Learned estimates of DFT results for materials that may not exist (not calculations).

Formula  Symmetry  Functional  Result
monoclinic ordered Mg0.2Zn0.8Rh  C2/m  ML-r²SCAN  R(650 nm) 53.5 %
Sr2RhPtGa  P321  ML-r²SCAN  absorptive part of the interband relative permittivity at 1 eV 21.6
triclinic SrGa4O7  P-1  ML-r²SCAN  mh* along c 3.7 m₀
rhombohedral ordered Sn0.5Ge0.5Te  R3m  ML-r2SCAN+rVV10  vibrational free energy F_vib at T = 600 K -246 meV per atom
AlOCl  Pmmn  ML-r2SCAN and r2SCAN+rVV10  refractive index anisotropy (Δn) 0.131
hexagonal CaMgZn8Te10  P6_3mc  ML-r2SCAN shifted to the HSE06 gap + spin-orbit coupling  direct contribution to the absorption coefficient at 589 nm 0.6 per μm
cubic Mo3Ga3P  Fd-3m  ML-r²SCAN  absorptive part of the interband relative permittivity at 1.5 eV 26.8
Sr2In5Ir3  P-4m2  ML-r²SCAN  density of states at the Fermi energy 0.515 per eV per atom